Estimates, from a fitted model

# ML-estimated static dielectric constant; ML-estimated heat conductivity [W m⁻¹ K⁻¹]; ML-estimated forbidden gap [electron volts]; ML-estimated formation enthalpy [eV/atom]
GdErO3 21.0 2.44 5.8 -3.86
NbTiYbO6 27.2 2.93 3.9 -3.36
Sn2ZnSr2O7 14.7 2.34 4.0 -2.42
Be0.4Mg0.6O 9.2 19.9 8.2 -3.11
InCoO6Te 11.4 7.6 2.3 -1.43
cubic Zn5Er2Ba3O11 (space group #216) 14.6 2.02 3.7 -2.67
VSiH3SO7 6.2 2.47 2.8 -1.83
CoSrSO 12.2 2.60 1.4 -1.85